Estimates for ideal, clean interfaces

Within ML-r²SCAN+rVV10, Pt2Si (112) on top of ZrSi (010) is found to have an ideal work of separation of 2.99 J/m^2.